Mg2C3 (C2/m); ML-r²SCAN (remark: without LO-TO splitting); ω_max(Γ) 1635 cm-1
Ge1 O5 Sr1 V1 (#15); ML-r2SCAN+U (remark: without LO-TO splitting); ω_max(Γ) 852 cm-1
Li3Mg2UO6 (C2/m); ML-r2SCAN+U (remark: without LO-TO splitting); ω_max(Γ) 668 cm-1
Ge2 O6 Te1 (#162); ML-r²SCAN (remark: without LO-TO splitting); ω_max(Γ) 701 cm-1
ScGa7N8 (Cm); ML-r²SCAN (remark: without LO-TO splitting); ω_max(Γ) 701 cm-1
Ag1 Co4 F1 O6 (#5); ML-r2SCAN+rVV10 (remark: without LO-TO splitting); ω_max(Γ) 687 cm-1
La1 Nb1 O6 Sr2 (#14); ML-r²SCAN (remark: without LO-TO splitting); ω_max(Γ) 750 cm-1
Al7 Pt3 (#229); ML-r²SCAN (remark: without LO-TO splitting); ω_max(Γ) 382 cm-1
Cu2 Ge2 O7 Sr1 (#62); ML-r2SCAN+U (remark: without LO-TO splitting); ω_max(Γ) 857 cm-1
S6 Sn1 Sr4 (#167); ML-PBEsol+U (remark: without LO-TO splitting); ω_max(Γ) 302 cm-1
O11 Rb2 Sb4 (#12); ML-r²SCAN (remark: without LO-TO splitting); ω_max(Γ) 844 cm-1
Al2 In1 O6 Sc1 (#11); ML-r²SCAN (remark: without LO-TO splitting); ω_max(Γ) 770 cm-1